Machine-learning estimates, not calculations

Q: What does ML-estimated HSE06 give for Si on Ge's site next to interstitial vanadium (V, which isn't a vacancy) in diamond-cubic Ge (space group Fd-3m)?
A: The binding energy (positive if they attract) (Si_Ge(0) + vanadium_i(+2) → Si_Ge–vanadium_i(+2)) is 0.04 eV.

Task: estimate the ML-r2SCAN result for Co_i(+3) in InGaZnO4 (ordered crystalline).
Answer: migration enthalpy 1.16 eV

Q: What does estimated HSE06 give for Sb on Ge's site next to interstitial Cu in α-quartz GeO2 (space group P3121)?
A: The stabilization energy of the pair in Sb_Ge(+1) + Cu_i(-1) → Sb_Ge–Cu_i(0) is 2.22 eV.

Task: estimate the estimated HSE06 result for a Fe_i interstitial beside a Co interstitial in diamond cubic Si.
Answer: binding energy associated with Co_i(+1) + Fe_i(+1) → Co_i–Fe_i(+2) -0.18 eV

Task: estimate the ML-predicted HSE06 result for a Se_O substitution beside Ge at a Sn site in rutile SnO2.
Answer: binding energy (positive if they attract) (Ge_Sn(0) + Se_O(+2) → Ge_Sn–Se_O(+2)) 0.62 eV

Task: estimate the estimated HSE06 result for the Fe_Ga-Ti_Ga pair in β-Ga2O3.
Answer: binding energy (positive if they attract) (Fe_Ga(0) + Ti_Ga(+1) → Fe_Ga–Ti_Ga(+1)) 0.05 eV

Task: estimate the ML-predicted HSE06 result for a nearest-neighbor pair of Ta substituting for Mo and a Nb atom occupying a Mo site in molybdenite (MoS2) (space group P63/mmc).
Answer: equilibrium binding energy at the conduction band's bottom -0.58 eV

Q: What does ML-estimated HSE06 give for a Be_W substitution next to Mo replacing a W atom in 2H-WS2?
A: The Fermi-level-dependent binding energy at mid-gap is -0.11 eV.